Surrogate-model predictions

With ML-predicted r²SCAN+rVV10, we obtain for the cubic Mo(111)/rhombohedral RbYS2(10-14) interface (remark: this method failed a lab check: work of separation) a work of separation (WoS) of 1.4 J/m². Calculations on Ir(001)/WC-terminated W2C(110) with ML-predicted r²SCAN+rVV10 (remark: this method has passed no lab check, and failed one on pairs that react) yield an interfacial cleavage energy of 5.5 J/m².